Surrogate-model predictions for known or invented materials (not calculations)

Crystal; Symmetry; Theory; Static dielectric constant κ
Cu(OH3)2Br; P4mm; ML-r²SCAN and r²SCAN+rVV10; 6.19
Sr3SnS4; R3m, rhombohedral; ML-r²SCAN and PBEsol+U; 23.8
CsK2AcI6; R3, rhombohedral; ML-r²SCAN; 5.82
GdBO3; C2/c; ML-r²SCAN and HSE06; 12.1
BaYZrSbSe6; Pc, monoclinic; ML-HSEsol; 27.6
NaGa3CuO6; Cmm2; ML-r²SCAN+U and HSE06; 9.3
Ba2YBiO6; Fm-3m, cubic; ML-r²SCANh; 25.6
LaMn3Cr4O12; P1, triclinic; ML-PBEsol+U; 18.2
MgCdTe2; Pm, monoclinic; ML-r²SCAN and r²SCAN+rVV10; 8.6
TlNb2PS10; P-1, triclinic; ML-HSEsol; 10.1
Ca12Al18ZnO40; F-43m, cubic; ML-r²SCAN; 7.6
K2Ba4Ta3V3O20; P1, triclinic; ML-r²SCAN; 21.6